ML estimates for possibly hypothetical materials:

Calculations on sodium tetrachlorocobaltate (Na2CoCl4) (No. 62) with ML-r²SCAN+U and HSE06 yield an ionic permittivity of 2.2.
Calculations on Rh9CoTi2 (No. 123) with ML-r2SCAN meta-GGA yield a magnetisation of 0.20 T.